Estimates, from a fitted model

ML-estimated thermal conductivity κ [W/mK]
EuH6NO9S2 is 2.13
ordered Mg2Si0.5Ge0.5 is 4.09
Cs5P3Sn is 0.62
F8Li2LuNd is 3.37
AsMnS3 (C2/m) is 2.95
As4O13Rb2Si is 2.28
Al4Ca10Fe7S20 is 1.71
ZnCdSi2P4 is 11.6
Al0.3In0.7As is 6.6
Ho1.99Ni0.01O3 is 8.5
Gd0.97Sc0.03VO4 is 7.9
Al2Br6OSn is 0.59
Ce3ClSe8Sr4 is 1.14
VRb3Se4 (P-43m) is 0.77
LiSbAs2S6 is 0.98
Sc0.9Dy0.1TlO3 is 2.90
TiRhP is 8.7
NdSbC3S2O4 is 1.77
Br3Nd3O6W is 1.30
F9Gd2K3 is 2.21
CrMgSb2 is 6.2
Br3Ca2Cr3HfO7 is 2.15
AgS3V (Cmc21) is 0.81
Zr0.89Ti0.11S2 is 5.0